Crystal & Space group & Case & Functional & E_m [eV] \\
\hline
SrHf4O9 & P-6c2 & Sr migration by the vacancy mechanism, charge: 2, path: the easiest & ML-r2SCAN on a learned potential's paths & 1.7 \\
NaAg(NO3)2 & Ima2 & N hopping between interstitial positions, ion charge: 2, path: the easiest & ML-r2SCAN on a learned potential's paths & 0.7 \\